// LaNi: ML-estimated formation energy is -0.25 eV/at.